compound, space group, method, result
Ca2HfSe4, "Pbam, #55", ML-r2SCAN, P-wave velocity VP 4.1 km/s
CrRh6O, P4/mmm, ML-r2SCAN, magnetic transition temperature (MFA) 546 K